CoS3Sb in Pnma, No. 62, N dopant on a S site by ML-r²SCAN with HSE06 band edges (remark: further charges may be stable) => transition level above valence band (0/-1) 0.06 eV
BNbO4 in I41/a, No. 88, B self-interstitial by ML-r²SCAN with HSE06 band edges (remark: further charges may be stable) => transition level above valence band (0/-1) 3.97 eV
Ba3CaO4 in Cmmm, No. 65, Br dopant on a Ba site by ML-HSE06 (remark: further charges may be stable) => transition level above valence band (0/-1) 1.16 eV
yttrium cyanamide (Y2(CN2)3) in R-3c, No. 167, N vacancy by ML-r²SCAN with HSE06 band edges (remark: further charges may be stable) => transition level above valence band (0/-1) 4.30 eV